Properties predicted by machine learning for real and hypothetical materials (not calculations).

Q: What does ML-r2SCAN+rVV10 give for P63/mmc Co(0001) on P63/mmc Ru(0001) (remark: this method failed a lab check)?
A: The work of separation is 5.2 J/m².